Estimates, from a fitted model

For each compound: ML-estimated lattice parameter a [nm]; ML-estimated shear modulus [GPa]; ML-estimated volume per atom V₀ [Å³]
CsAg0.25Na0.75F3 (I4/mcm): 0.82, 11.5, 17.91
LiNbSO6 (R3c): 0.582, 31.9, 12.43
NaSr2Mg2F9 (R-3m): 0.67, 34.5, 13.02
Fe3In2Yb3O12 (Ia-3d): 1.18, 66, 12.25
Ni4.75Fe0.25Ge3 (P6_3/mmc): 0.590, 59, 12.37
Fe3Ir (P6_3/mmc): 0.373, 83, 12.82
PrCdGa (P-62m): 0.75, 41.9, 23.9
LiZnCoI6 (P42/mnm): 0.63, 7.7, 34.3
YH0.92Fe0.2Cl1.8 (P6_3/mmc): 0.86, 20.8, 19.82
SrGe2Na2 (I4/mmm): 0.522, 20.2, 26.6
N2Rh3Sn2 (R-3m): 0.530, 76, 14.09
Si0.95C0.05 (Fd-3m): 0.69, 66, 19.03
NdTiP (P4/nmm): 0.395, 47.8, 20.6
Ti2TlN (P6_3/mmc): 0.312, 72, 14.52
Li2MnI6 (P-3m1): 0.609, 7.9, 33.4
CeCa2Sn2 (P4/nmm): 0.530, 24.7, 31.3
Li7Br3S2 (I4/mmm): 0.448, 20.7, 18.62
Mg0.82Li0.18 (P6_3/mmc): 0.445, 18.2, 22.6
KB3H6Se2O14 (R-3m): 0.75, 18.3, 10.78
RbNa3CO4 (I4_1/a): 1.03, 18.8, 14.20
MgGe2 (P4/nmm): 0.419, 26.0, 21.1
Sr5Yb8Mn4O21 (I4/m): 0.75, 62, 13.23
ZnAg2GeTe4 (I-4): 0.624, 16.5, 29.6
CoNiMo3O8 (P63mc): 0.560, 58, 10.75
Mo2O (I4_1/amd): 0.404, 82, 12.31
InB2Pd2 (P4_2/mnm): 0.474, 62, 12.54
Eu0.75Ba0.25 (Im-3m): 0.532, 8.0, 50.0
Y3NiGaSe7 (P6_3): 1.00, 29.4, 23.0
BaAs2Ag4 (R-3m): 0.457, 21.8, 21.9
Cd2BH8C4N2O3 (P321): 0.87, 11.3, 10.14
YTi6Sn6 (P6/mmm): 0.603, 65, 20.2
TbGaSb2 (P4/nmm): 0.524, 31.4, 25.2